Learned estimates of DFT results (not calculations).

Q: What does an ML model of a dielectric-dependent hybrid with spin–orbit coupling give for the interface of KTa0.75Nb0.25O3 with PbZrO3, (001) orientation, at the in-plane lattice constant of LaGaO3 (remark: this method failed a lab check)?
A: The VBM of KTa0.75Nb0.25O3 relative to PbZrO3 is -1.11 eV.

Q: What does ML-RPBE give for the (110) surface of SnZr2O6 in P4_2/mnm, No. 136?
A: The Ead of H using RPBE is -0.76 eV.

Q: What does an ML model of a dielectric-dependent hybrid with spin–orbit coupling give for the interface of YLuO3 with LaScO3, (001) orientation, at the in-plane lattice constant of BaTiO3 (remark: this method failed a lab check)?
A: The VBM of YLuO3 relative to LaScO3 is 0.37 eV.

Task: estimate the ML-r²SCAN result for Ge(111) contacted by ScPt.
Answer: areal energy density of the interface 0.35 J m⁻²

Q: What does ML-r²SCAN give for PaAlCaO5 in P2_1/c, No. 14?
A: The optical dielectric constant is 3.62.

Q: What does ML-r²SCAN+rVV10 give for PbSrNa2Br6 in R3, No. 146?
A: The effective hole mass is 4.2 mₑ.

Q: What does an ML model of a dielectric-dependent hybrid with spin–orbit coupling give for the interface of PbZrO3 with Ba0.5Ca0.5Zr0.25Hf0.75O3, (001) orientation, at the in-plane lattice constant of BaZrO3 (remark: this method failed a lab check)?
A: The VBM of PbZrO3 relative to Ba0.5Ca0.5Zr0.25Hf0.75O3 is 1.11 eV.

Task: estimate the ML-HSE06 on a learned potential's paths result for sulfur vacancy migration in C8H7N3S2 in P2_12_12_1, No. 19 (ion charge: 2, path: the easiest).
Answer: migration energy 0.91 eV

Task: estimate the ML-r²SCAN+rVV10 result for P42/mnm CoGa3(111) on P-62m SrP(10-10) (remark: this method failed a lab check).
Answer: ideal work of separation 1.61 J m⁻²

Q: What does ML-r²SCAN+U and HSE06 give for ErNi2ScO5 in Cmc21?
A: The optical dielectric constant is 4.45.

Task: estimate the ML-r²SCAN result for Bi2ZnPdRh2Zr3 in Amm2, No. 38.
Answer: heat of formation -0.63 eV atom⁻¹

Task: estimate the ML-HSE06 result for CsCaICl2 in P4mm.
Answer: predicted bandgap 5.44 eV

Task: estimate the ML-r²SCAN result for Pt3Mg3Y2La in Amm2, No. 38.
Answer: predicted bandgap 0.00 eV

Q: What does ML-r²SCAN give for amorphous P0.49Ta0.36Cr0.15 (remark: a learned potential made the glass)?
A: The density is 9.61 g/cm³.

Q: What does ML-HSE06 give for amorphous Sr63Si37 oxynitride with 37% N (remark: a learned potential made the glass)?
A: The predicted E_gap (incl. tail states) is 3.03 eV.

Q: What does ML-HSE06 give for the point defect Ge_Hg in Hg2Ge2SbP3 in C2, No. 5 (remark: further charges may be stable)?
A: The E(+/0) - E_VBM is 0.28 eV.

Q: What does ML-r²SCAN give for Rh24Zn16Mg2La3Ca15 in R3m, No. 160?
A: The shear modulus is 34.5 GPa.

Q: What does ML-r²SCAN give for PaPb2Li3S6 in C2/m, No. 12?
A: The incompressibility is 44.4 GPa.

Task: estimate the ML-r²SCAN+rVV10 result for PdGeS3 in Pbam, No. 55.
Answer: effective hole mass 1.41 mₑ

Task: estimate the ML-r²SCAN+U result for Ni3CoFe7CrO16 in P-1, No. 2.
Answer: incompressibility 196 GPa

Q: What does ML-r²SCAN+rVV10 give for GdTlOSe in P4/nmm, No. 129?
A: The predicted bandgap is 1.17 eV.

Task: estimate the ML-r²SCAN result for Ti2AlGa9Ir12 in P31m.
Answer: predicted bandgap 0.00 eV

Task: estimate the ML-r²SCAN+rVV10 result for amorphous S0.33As0.32Ge0.26Se0.09 (remark: a learned potential made the glass).
Answer: Young's modulus E 25.2 GPa

Q: What does ML-r²SCAN give for dilute-limit Te incorporation in face-centered cubic palladium?
A: The heat of solution with respect to the pure elemental solute is -0.84 eV.

Task: estimate the ML-r²SCAN result for amorphous Fe39Co40B13Cr8 (remark: a learned potential made the glass).
Answer: density 7.84 g/cm³

Q: What does ML-r²SCAN give for Mo with Cl in solid solution (800 K)?
A: The Gibbs energy of GB segregation is -2.21 eV.

Q: What does ML-r²SCAN+rVV10 with HSE06 band edges give for the Ia-3 Lu2O3(100)/P4_2/mnm GeO2(100) heterojunction?
A: The VBM of Lu2O3 relative to GeO2 is 1.58 eV.

Task: estimate the ML-HSE06 with spin–orbit coupling result for the interface of InP with Al0.375Ga0.625P, (001) orientation, at the in-plane lattice constant of In0.6875Ga0.3125P (remark: this method failed a lab check).
Answer: CBM of Al0.375Ga0.625P relative to InP 0.11 eV

Task: estimate the ML-r²SCAN result for CuClTe in P2_13, No. 198.
Answer: electron band mass 1.09 mₑ

Task: estimate the ML-HSE06 result for amorphous Y0.49Mg0.4Ta0.11O1.41 (remark: a learned potential made the glass).
Answer: predicted E_gap (incl. tail states) 4.87 eV

Task: estimate the ML-r²SCAN+rVV10 result for monolayer PbI2 on Pb(111).
Answer: rigid work of separation 0.25 J m⁻²

Q: What does an ML model of a learned potential give for amorphous Te0.92As0.05Sb0.03?
A: The density is 5.89 g/cm³.